a film of spinel MgIn2S4(100) on tetragonal CuInS2(101) was studied in ML-r2SCAN+rVV10 (remark: this method failed a lab check), where its work of separation equals 0.96 J/m². Within ML-r2SCAN+rVV10, a film of bcc Na(110) on hexagonal CdS(11-20) (remark: this method failed a lab check) is found to have a work of separation of 0.88 J/m². a film of fcc Pd(100) on monoclinic As2Se3(010) was studied in ML-r2SCAN+rVV10 (remark: this method failed a lab check), where its work of separation equals 2.14 J/m². Within ML-r2SCAN+rVV10, P63mc CdS(10-10) on Fm-3m Ir(111) (remark: this method failed a lab check) is found to have a work of separation of 1.79 J/m².